Estimated by a model fitted to DFT

Crystal & System & Theory & Binding energy (positive if they attract) (Te_O(0) + v_O(0) → Te_O–v_O(0)) [eV] \\
\hline
baddeleyite-type HfO$_2$ & pair made of Te at the O position and an O vacancy defect ($\mathrm{Te_{O}}$–$\mathrm{Vac_{O}}$) & ML-estimated HSE & 1.02 \\